Values estimated by a neural network for real and hypothetical materials:

Formula	Theory	Remark	Formation energy [eV/atom]
amorphous germanium titanium oxide (Ge$_{0.96}$Ti$_{0.04}$O$_{2}$)	ML-r2SCAN+rVV10	a learned potential made the glass	-1.76
a-Si–Sb–Se (6 at.% Si, 16 at.% Sb and 78 at.% Se)	ML-r2SCAN+rVV10	a learned potential made the glass	-0.09
a-ZnHfGaO$_{x}$ (Zn:Hf:Ga = 71:20:9)	ML-r2SCAN+rVV10	a learned potential made the glass	-2.15
a-NbYO$_{x}$ (Nb:Y = 74:26)	ML-r2SCAN+rVV10	a learned potential made the glass	-3.11